Surrogate-model predictions

ML-r2SCAN+rVV10 predicts that ScPt3(100) (Pm-3m) on In2S3(001) (I41/amd) (remark: this method failed a lab check: work of separation) has a work of separation (WoS) of 1.74 J m⁻².
ML-r2SCAN+rVV10 gives I4/mmm In(101) on P4/mmm Ba2Nb5O9(001) a work of separation (WoS) of 0.96 J m⁻².
ML-r2SCAN+rVV10 predicts that GeAsSe(001) (Pnna) on Ba2ZrS4(001) (I4/mmm) has a work of separation (WoS) of 0.32 J m⁻².
ML-r2SCAN+rVV10 predicts that Cc Cu2SiSe3(010) on I-42d CuAlS2(110) has a work of separation (WoS) of 0.99 J m⁻².
ML-r2SCAN+rVV10 predicts that GaN(100) (F-43m) on LuNbO4(110) (C2/c) has a work of separation (WoS) of 1.95 J m⁻².
ML-r2SCAN+rVV10 predicts that LaRu2(100) (Fd-3m) on FePt(001) (P4/mmm) has a work of separation (WoS) of 4.21 J m⁻².
ML-r2SCAN+rVV10 gives TaB2(10-11) (P6/mmm) on Cu3Au(110) (Pm-3m) a work of separation (WoS) of 2.79 J m⁻².
ML-r2SCAN+rVV10 predicts that CrSb(0001) (P63/mmc) on La4Ti3O12(01-12) (R-3) (remark: this method failed a lab check: work of separation) has a work of separation (WoS) of 1.79 J m⁻².
ML-r2SCAN+rVV10 predicts that ZrO2(100) (Pca21) on C(100) (Fd-3m) has a work of separation (WoS) of 2.84 J m⁻².
ML-r2SCAN+rVV10 predicts that Fm-3m KBr(110) on R-3m AgScO2(01-12) has a work of separation (WoS) of 0.68 J m⁻².
ML-r2SCAN+rVV10 gives Au(111) (Fm-3m) on SrS2(112) (I4/mcm) (remark: this method failed a lab check: work of separation) a work of separation (WoS) of 1 J m⁻².
ML-r2SCAN+rVV10 predicts that SrSn(111) (Cmcm) on WSi2(101) (I4/mmm) has a work of separation (WoS) of 1.53 J m⁻².